Learned estimates of DFT results for possibly hypothetical materials (not simulated directly):

Within ML-r²SCAN, hexagonal Cr<sub>4</sub>GaN<sub>2</sub>Sn [#194] is found to have an E<sub>coh</sub> with spin-orbit coupling of 4.1 eV/atom.

Within ML-r²SCAN, trigonal Ca<sub>3</sub>Mn<sub>2</sub>Ru<sub>2</sub>Sb<sub>4</sub> [#164] is found to have an E<sub>coh</sub> with spin-orbit coupling of 3.8 eV/atom.

triclinic Ag<sub>3</sub>Ba<sub>5</sub>Rb<sub>3</sub>Sb<sub>6</sub> [#2] was studied in ML-r2SCAN+rVV10, where its E<sub>coh</sub> with spin-orbit coupling equals 3.2 eV/atom.

rhombohedral Br<sub>8</sub>Ca<sub>3</sub>Cd [#166] was studied in ML-r2SCAN+rVV10, where its E<sub>coh</sub> with spin-orbit coupling equals 3.5 eV/atom.

La3Rh7Au2 [R-3m] was studied in ML-r²SCAN, where its E<sub>coh</sub> with spin-orbit coupling equals 5.2 eV/atom.

Within ML-r²SCAN, rhombohedral B<sub>4</sub>In<sub>3</sub>O<sub>12</sub>Tl [#155] is found to have an E<sub>coh</sub> with spin-orbit coupling of 5.5 eV/atom.

rhombohedral Al<sub>2</sub>BaRh [#146] was studied in ML-r²SCAN, where its E<sub>coh</sub> with spin-orbit coupling equals 4.3 eV/atom.

Within ML-r²SCAN, triclinic As<sub>4</sub>Hf<sub>3</sub>Ti<sub>4</sub> [#1] is found to have an E<sub>coh</sub> with spin-orbit coupling of 5.3 eV/atom.